Q: What does ML-r2SCAN+U give for trigonal RhPtNiO₆ (space group P3̄1c)?
A: The zero-point vibrational energy is 71 meV per atom.